Output of a DFT surrogate (not first-principles results).

Compound & Symmetry & System & Method & Predicted E$_{g}$(surface) [eV] \\
\hline
monoclinic SiZrO$_{4}$ & No. 4 & (102) face & ML-DFT (r2SCAN) & 4.27 \\